ML estimates for materials that may not exist:

* Y3MnAlTe7 (P63): ML-HSE06 optical reflectivity at photon energies below E$_{g}$ 0.252
* monoclinic RhBaLa$_{2}$O$_{6}$ (P2$_{1}$/c): ML-PBEsol+U optical reflectivity at photon energies below E$_{g}$ 0.190
* hexagonal In$_{3}$As$_{3}$O$_{12}$B$_{2}$ (P$\bar{6}$2m): ML-HSE06 optical reflectivity at photon energies below E$_{g}$ 0.088
* Mg4Ti3O10 (Pbca): ML-r2SCAN optical reflectivity at photon energies below E$_{g}$ 0.135
* TmLiSe2 (P212121): ML-r2SCAN optical reflectivity at photon energies below E$_{g}$ 0.176
* rhombohedral ScTa$_{3}$P$_{6}$O$_{24}$ (R3): ML-r2SCAN optical reflectivity at photon energies below E$_{g}$ 0.074
* monoclinic RaMo$_{2}$Mn$_{4}$O$_{14}$ (C2/c): ML-r2SCAN+U and HSE06 optical reflectivity at photon energies below E$_{g}$ 0.130
* Ni3Te4O10Cl2 (C2/m): ML-r2SCAN+U and HSE06 optical reflectivity at photon energies below E$_{g}$ 0.113
* leiteite ZnAs$_{2}$O$_{4}$: ML-r2SCAN and r2SCAN+rVV10 optical reflectivity at photon energies below E$_{g}$ 0.099
* Hf2O(AsO4)2 (Cmce): ML-r2SCAN optical reflectivity at photon energies below E$_{g}$ 0.086
* monoclinic K$_{3}$BS$_{3}$ (P2$_{1}$/c): ML-r2SCAN and r2SCAN+rVV10 optical reflectivity at photon energies below E$_{g}$ 0.080
* Ba4Ta2SO12 (R3m): ML-r2SCAN optical reflectivity at photon energies below E$_{g}$ 0.113